Machine-learning estimates, not calculations

With ML-r2SCAN, we obtain for Sn interstitial with charge +4 in 4H-SiC a long-range migration barrier of 3.48 eV.